Estimates for ideal, clean interfaces

Calculations on the hexagonal NiSb(101̄0)/tetragonal CuAlS₂(103) interface with ML-predicted r2SCAN+rVV10 (remark: this method failed a lab check: work of separation) yield a W_sep of 0.7 J/m².
With ML-predicted r2SCAN+rVV10, we obtain for the monoclinic Nb₂Se(100)/trigonal Co₂AlSi₂(112̄0) interface a W_sep of 2.4 J/m².
Calculations on the cubic ThGe(100)/cubic VN(100) interface with ML-predicted r2SCAN+rVV10 yield a W_sep of 1.7 J/m².
Calculations on an Y(0001)/baddeleyite-structured HfO₂(001) stack with ML-predicted r2SCAN+rVV10 (remark: this method failed a lab check: a work of adhesion's change between two substrates) yield a W_sep of 2.3 J/m².
Calculations on the orthorhombic Rh₂S₃(001)/cubic AlSb(110) interface with ML-predicted r2SCAN+rVV10 yield a W_sep of 1.7 J/m².
Calculations on the monoclinic BaBiO₃(101̄)/cubic InAs(110) interface with ML-predicted r2SCAN+rVV10 yield a W_sep of 1.4 J/m².
Calculations on P6/mmm ZrB2(0001) on P63mc BeO(0001)A with ML-predicted r2SCAN+rVV10 (remark: this method failed a lab check: work of separation) yield a W_sep of 3.1 J/m².
Calculations on P63/mmc Cr2AlC(0001) on I-42m Zr3GeO8(101) with ML-predicted r2SCAN+rVV10 (remark: this method failed a lab check: work of separation) yield a W_sep of 2.5 J/m².